These calculated values have been blurred a little, so none is exact

diamond cubic Si in Fd-3m, Zn on Si's site next to interstitial C; approximate HSE06 (remark: Zn_Si–C_i can rearrange into a lower defect); binding energy of the complex for Zn(Si)^2- + C(i)^0 -> (Zn(Si)-C(i))^2- (positive = bound): 0.47 eV
monoclinic ZrO2 in P21/c, Mg on Zr's site next to Sr on Zr's site; approximate HSE06 (remark: the host may rearrange around Mg_Zr–Sr_Zr(0); the host may rearrange around Sr_Zr(0)); binding energy of the complex for neutral pair from neutral constituents (positive = bound): 0.57 eV
GaN, complex formed by a cadmium substitutional on gallium and a gallium vacancy (Cd(Ga)–V(Ga)); approximate HSE06 (remark: Cd_Ga–v_Ga(+1) can rearrange into a lower defect; the host may rearrange around Cd_Ga–v_Ga(+1); Cd_Ga–v_Ga can rearrange into a lower defect); binding energy of the complex for Cd(Ga)^0 + V(Ga)^1+ -> (Cd(Ga)-V(Ga))^1+ (positive = bound): 1.18 eV
hexagonal La2O3 in P-3m1, complex formed by a germanium substitutional on lanthanum and a native oxygen interstitial (Ge(La)–O(i)); approximate HSE06 (remark: the host may rearrange around O_i(+2)); binding energy of the complex for Ge(La)^1+ + O(i)^2+ -> (Ge(La)-O(i))^3+ (positive = bound): -0.12 eV
Ge, complex formed by a substitutional indium dopant and a substitutional sulfur dopant (In(Ge)–S(Ge)); approximate HSE06 (remark: a level of In_Ge–S_Ge(-1) may be missing); binding energy of the complex for In(Ge)^1- + S(Ge)^0 -> (In(Ge)-S(Ge))^1- (positive = bound): 0.43 eV
α-quartz O2Si, complex formed by a carbon substitutional on oxygen and a germanium substitutional on silicon (C(O)–Ge(Si)); approximate HSE06 (remark: C_O–Ge_Si(+3) can rearrange into a lower defect; C_O–Ge_Si(+3) has rearranged away from the named sites; C_O–Ge_Si(+3) may not be converged; C_O–Ge_Si can rearrange into a lower defect; the host may rearrange around C_O–Ge_Si(+3)); binding energy of the complex for C(O)^2+ + Ge(Si)^0 + h⁺ -> (C(O)-Ge(Si))^3+ (positive = bound): 1.75 eV
baddeleyite-type HfO2, complex formed by a tin substitutional on hafnium and a fluorine interstitial (Sn(Hf)–F(i)); approximate HSE06 (remark: Sn_Hf–F_i can rearrange into a lower defect; the host may rearrange around F_i(0); F_i can rearrange into a lower defect); binding energy of the complex for neutral pair from neutral constituents (positive = bound): 0.06 eV
OZn, complex formed by a copper substitutional on zinc and a sodium substitutional on zinc (Cu(Zn)–Na(Zn)); approximate HSE06 (remark: a level of Na_Zn may be missing); binding energy of the complex for Cu(Zn)^0 + Na(Zn)^1- -> (Cu(Zn)-Na(Zn))^1- (positive = bound): 0.48 eV
c-BN, complex formed by a hydrogen interstitial and a hydrogen interstitial (H(i)–H(i)); approximate HSE06; binding energy of the complex for Fermi level in the middle of the gap (positive = bound): 1.41 eV
antiferrodistortive O3SrTi, complex formed by an oxygen vacancy and a hydrogen interstitial (V(O)–H(i)); approximate HSE06 (remark: sensitive to the host's soft mode; the perfect host can distort, which the reference lacks; the atom fills the vacancy); binding energy of the complex for V(O)^2+ + H(i)^1+ + 2 e⁻ -> (V(O)-H(i))^1+ (positive = bound): 1.94 eV
SeZn, complex formed by a chlorine substitutional on selenium and a selenium vacancy (Cl(Se)–V(Se)); approximate HSE06 (remark: the host may rearrange around Cl_Se–v_Se(-1)); binding energy of the complex for Fermi level at the conduction band minimum (positive = bound): 1.13 eV
HfZrO4 in Pc, Al on Zr's site next to Al on Zr's site, an ordered alloy; approximate HSE06 (remark: the host may rearrange around Al_Zr–Al_Zr(0)); binding energy of the complex for neutral pair from neutral constituents (positive = bound): 1.28 eV
cubic Y2O3 in Ia-3, Al on Y's site next to Ge on Y's site; approximate HSE06; binding energy of the complex for Al(Y)^0 + Ge(Y)^1+ -> (Al(Y)-Ge(Y))^1+ (positive = bound): 0.4 eV
wurtzite AlN in P63mc, Hf on Al's site next to Li on Al's site; approximate HSE06; binding energy of the complex for neutral pair from neutral constituents (positive = bound): 4.67 eV
β-Si3N4 in P63/m, Ge on Si's site next to Ge on Si's site; approximate HSE06; binding energy of the complex for Ge(Si)^0 + Ge(Si)^0 -> (Ge(Si)-Ge(Si))^0 (positive = bound): 0.35 eV
beta-Ga2O3, complex formed by a silicon substitutional on gallium and an oxygen vacancy (Si(Ga)–V(O)); approximate HSE06; binding energy of the complex for neutral pair from neutral constituents (positive = bound): -0.91 eV
tetragonal rutile O2Sn, complex formed by an aluminum substitutional on tin and an oxygen vacancy (Al(Sn)–V(O)); approximate HSE06; binding energy of the complex for Al(Sn)^1- + V(O)^2+ -> (Al(Sn)-V(O))^1+ (positive = bound): 1.54 eV
4H-CSi in P63mc, complex formed by a fluorine substitutional on carbon and a silicon vacancy (F(C)–V(Si)); approximate HSE06 (remark: v_Si can rearrange into a lower defect); binding energy of the complex for F(C)^1+ + V(Si)^1- -> (F(C)-V(Si))^0 (positive = bound): 4.32 eV
AlAs, complex formed by a silicon substitutional on aluminum and an aluminum vacancy (Si(Al)–V(Al)); approximate HSE06 (remark: Si_Al–v_Al can rearrange into a lower defect; v_Al can rearrange into a lower defect); binding energy of the complex for Si(Al)^1+ + V(Al)^2- -> (Si(Al)-V(Al))^1- (positive = bound): 1.02 eV
TeZn, complex formed by a phosphorus substitutional on tellurium and a phosphorus substitutional on tellurium (P(Te)–P(Te)); approximate HSE06; binding energy of the complex for Fermi level in the middle of the gap (positive = bound): -0.74 eV
MgO, complex formed by a boron substitutional on magnesium and a titanium substitutional on magnesium (B(Mg)–Ti(Mg)); approximate HSE06 (remark: B_Mg–Ti_Mg can rearrange into a lower defect); binding energy of the complex for B(Mg)^0 + Ti(Mg)^0 -> (B(Mg)-Ti(Mg))^0 (positive = bound): 0.02 eV
tungstenite (S2W) in P63/mmc, complex formed by a nitrogen substitutional on sulfur and a niobium substitutional on tungsten (N(S)–Nb(W)); approximate HSE06; binding energy of the complex for neutral pair from neutral constituents (positive = bound): -0.19 eV
rhombohedral perovskite AlLaO3, complex formed by a hafnium substitutional on aluminum and a hafnium substitutional on aluminum (Hf(Al)–Hf(Al)); approximate HSE06 (remark: the host may rearrange around Hf_Al–Hf_Al(0)); binding energy of the complex for neutral pair from neutral constituents (positive = bound): 0.23 eV
monoclinic GaInO4Zn in P2/m, complex formed by a fluorine interstitial and a hydrogen interstitial (F(i)–H(i)), long-range-ordered alloy; approximate HSE06 (remark: F_i–H_i(+2) is lower with its parts further apart; the host may rearrange around F_i–H_i(+2); F_i can rearrange into a lower defect); binding energy of the complex for Fermi level at the valence band maximum (positive = bound): -0.22 eV
anatase O2Ti in I41/amd, complex formed by a niobium substitutional on titanium and an oxygen vacancy (Nb(Ti)–V(O)); approximate HSE06; binding energy of the complex for neutral pair from neutral constituents (positive = bound): -0.75 eV
cubic AsB in F-43m, complex formed by an arsenic vacancy and a boron vacancy (V(As)–V(B)); approximate HSE06 (remark: v_As–v_B can rearrange into a lower defect; v_As(-1) can rearrange into a lower defect); binding energy of the complex for V(As)^1- + V(B)^2- -> (V(As)-V(B))^3- (positive = bound): 1.67 eV
zinc-blende GaAs in F-43m, interstitial H next to interstitial H; approximate HSE06; binding energy of the complex for H(i)^1- + H(i)^1+ -> (H(i)-H(i))^0 (positive = bound): 2.55 eV
hafnon (HfO4Si), complex formed by an oxygen vacancy and a silicon vacancy (V(O)–V(Si)); approximate HSE06 (remark: the host may rearrange around v_O–v_Si(-4); v_O–v_Si(-4) may not be converged; v_O–v_Si can rearrange into a lower defect; v_Si(-4) may not be converged; v_Si can rearrange into a lower defect); binding energy of the complex for V(O)^0 + V(Si)^4- -> (V(O)-V(Si))^4- (positive = bound): -0.23 eV
CuAu-I ordered As2GaIn, complex formed by a tellurium substitutional on arsenic and a gallium vacancy (Te(As)–V(Ga)), long-range-ordered alloy; approximate HSE06 (remark: v_Ga can rearrange into a lower defect); binding energy of the complex for neutral pair from neutral constituents (positive = bound): 1.8 eV